Estimates for ideal, clean interfaces

α-W (110)/tetragonal PrOBr (001) | ML-predicted r2SCAN+rVV10 (remark: this method failed a lab check: work of separation) | W<sub>sep</sub> 0.52 J/m²
cubic LaRh<sub>2</sub> (111)/B35 CoSn (0001) | ML-predicted r2SCAN+rVV10 | W<sub>sep</sub> 3.41 J/m²
P-3m1 Sm2O2S(0001) on I-42d MgGeP2(100) | ML-predicted r2SCAN+rVV10 | W<sub>sep</sub> 0.74 J/m²
Cm AlGa3N4(010) [wurtzite (11-20)] on R-3 MgTiO3(01-12) | ML-predicted r2SCAN+rVV10 | W<sub>sep</sub> 2.77 J/m²
L12 TmIn<sub>3</sub> (110)/β-Co (111) | ML-predicted r2SCAN+rVV10 | W<sub>sep</sub> 2.63 J/m²
orthorhombic TcP<sub>3</sub> (100)/cubic KCl (100) | ML-predicted r2SCAN+rVV10 | W<sub>sep</sub> 0.25 J/m²
Pt (111)–W-terminated tungsten carbide-type WC (0001) interface | ML-predicted r2SCAN+rVV10 (remark: this method has passed no lab check, and failed one on pairs that react) | W<sub>sep</sub> 5.69 J/m²
hexagonal Ti<sub>2</sub>GaC (0001)/rhombohedral Pt<sub>2</sub>Te<sub>3</sub> (0001) | ML-predicted r2SCAN+rVV10 | W<sub>sep</sub> 2.57 J/m²
rhombohedral TlSbTe<sub>2</sub> (0001)/monoclinic Zn<sub>2</sub>V<sub>2</sub>O<sub>7</sub> (110) | ML-predicted r2SCAN+rVV10 | W<sub>sep</sub> 0.3 J/m²
body-centered cubic Mo (100)/β-MoTe<sub>2</sub> (001) | ML-predicted r2SCAN+rVV10 | W<sub>sep</sub> 2.13 J/m²
trigonal PtSe<sub>2</sub> (0001)/rhombohedral Sr<sub>2</sub>NI (10-14) | ML-predicted r2SCAN+rVV10 (remark: this method failed a lab check: work of separation) | W<sub>sep</sub> 0.47 J/m²
Pna21 ZnCl2(100) on Fm-3m BaF2(110) | ML-predicted r2SCAN+rVV10 | W<sub>sep</sub> 0.67 J/m²
R-3c NdAlO3(10-14) on Ia-3 Dy2O3(110) | ML-predicted r2SCAN+rVV10 | W<sub>sep</sub> 2.04 J/m²
tetragonal TiAl (001)/trigonal SrMg<sub>2</sub>Sb<sub>2</sub> (0001) | ML-predicted r2SCAN+rVV10 (remark: this method failed a lab check: work of separation) | W<sub>sep</sub> 2.03 J/m²
cubic Sc<sub>3</sub>InN (110)/full-Heusler Co<sub>2</sub>FeAl (110) | ML-predicted r2SCAN+rVV10 | W<sub>sep</sub> 2.46 J/m²
Rh (111)–Al<sub>2</sub>O<sub>3</sub> (11−20) (corundum type) interface | ML-predicted r2SCAN+rVV10 (remark: this method failed a lab check: a work of adhesion's change between two substrates) | W<sub>sep</sub> 1.68 J/m²
Ti (0001)–anti-anatase-type Mo<sub>2</sub>N (101) interface | ML-predicted r2SCAN+rVV10 (remark: this method has passed no lab check, and failed one on pairs that react) | W<sub>sep</sub> 5.63 J/m²
cubic LaPd<sub>3</sub> (110)/cubic PdCu<sub>3</sub> (110) | ML-predicted r2SCAN+rVV10 | W<sub>sep</sub> 3.11 J/m²
Pm-3m TmIn3(111) on I41/amd Sn(101) | ML-predicted r2SCAN+rVV10 | W<sub>sep</sub> 1.37 J/m²
Al(001) on V-ended V3Si(111) (A15 structure) | ML-predicted r2SCAN+rVV10 (remark: this method has passed no lab check, and failed one on pairs that react) | W<sub>sep</sub> 3.59 J/m²
I4/mcm Hf2Ge(211) on R-3m PtCoO2(01-12) | ML-predicted r2SCAN+rVV10 | W<sub>sep</sub> 3.48 J/m²
Ce (001)–SiC (110) (zinc blende type) interface | ML-predicted r2SCAN+rVV10 (remark: this method failed its lab check) | W<sub>sep</sub> 3.2 J/m²
body-centered cubic V (110)/orthorhombic RuGa<sub>2</sub> (001) | ML-predicted r2SCAN+rVV10 (remark: this method failed a lab check: work of separation) | W<sub>sep</sub> 4.57 J/m²
tetragonal Ta<sub>2</sub>Si (112)/rhombohedral Fe<sub>2</sub>O<sub>3</sub> (0001) | ML-predicted r2SCAN+rVV10 (remark: this method failed a lab check: work of separation) | W<sub>sep</sub> 3.54 J/m²